Estimated by a model fitted to DFT

| Compound | Method | Remark | Work of separation [J/m^2] |
|---|---|---|---|
| I-42d zinc germanium phosphide (110) covered by Cc copper germanium sulfide (010) | estimated r2SCAN+rVV10 | - | 1.74 |
| X1 oxyorthosilicate-structured lanthanum oxyorthosilicate (100) covered by silver (001) | estimated r2SCAN+rVV10 | this method failed a lab check: a work of adhesion's change between two substrates | 0.76 |
| P4/mmm Sr2Nb5O9 (001) covered by I4/mmm SrGa4 (112) | estimated r2SCAN+rVV10 | - | 0.87 |
| P-62m tantalum nitride (11-20) covered by Fm-3m iridium (100) | estimated r2SCAN+rVV10 | - | 3.31 |